According to ML-r2SCAN meta-GGA, Pr3Zn3Sn2 in Cmcm, orthorhombic has a reflectivity for light of wavelength 650 nm of 47.8 %.
At the ML-r2SCAN meta-GGA level, Co3RhIr4 in P-1, triclinic shows a reflectivity for light of wavelength 650 nm of 73.3 %.
At the ML-r2SCAN meta-GGA level, MgGa4Al in P6/mmm, hexagonal shows a reflectivity for light of wavelength 650 nm of 91.1 %.
According to ML-r2SCAN meta-GGA, BaMg2Hf2 in P4/nmm, tetragonal has a reflectivity for light of wavelength 650 nm of 58.5 %.
At the ML-r2SCAN meta-GGA level, Mg5Zn3 in P-3, trigonal shows a reflectivity for light of wavelength 650 nm of 85.1 %.
At the ML-r2SCAN meta-GGA level, Pd7Cu in Fm-3m, cubic shows a reflectivity for light of wavelength 650 nm of 73.6 %.
At the ML-r2SCAN meta-GGA level, Ca2CrCu in Amm2 shows a reflectivity for light of wavelength 650 nm of 58.5 %.
According to ML-r2SCAN meta-GGA, Ca3NiIn3P2 in P-62m, hexagonal has a reflectivity for light of wavelength 650 nm of 49.9 %.
At the ML-r2SCAN meta-GGA level, Y2Ru5GeB2 in P4/mbm, tetragonal shows a reflectivity for light of wavelength 650 nm of 43.0 %.
According to ML-r2SCAN meta-GGA, Ba4PaTcAg2Sn3 in P-62m, hexagonal has a reflectivity for light of wavelength 650 nm of 46.3 %.
At the ML-r2SCAN meta-GGA level, BeGa4Al in P6/mmm shows a reflectivity for light of wavelength 650 nm of 91.4 %.
According to ML-r2SCAN meta-GGA, VMn2 in Cmcm, orthorhombic has a reflectivity for light of wavelength 650 nm of 47.5 %.
According to ML-r2SCAN meta-GGA, Pt2ZnAl2 in P-3m1, trigonal has a reflectivity for light of wavelength 650 nm of 51.2 %.
At the ML-r2SCAN meta-GGA level, SrZn5Ga7 in Imm2 shows a reflectivity for light of wavelength 650 nm of 82.2 %.
At the ML-r2SCAN meta-GGA level, Sc5Zn2Rh2Ga in P4/mbm, tetragonal shows a reflectivity for light of wavelength 650 nm of 53.2 %.
At the ML-r2SCAN meta-GGA level, SnGeBi6Pt4 in P21212, orthorhombic shows a reflectivity for light of wavelength 650 nm of 62.3 %.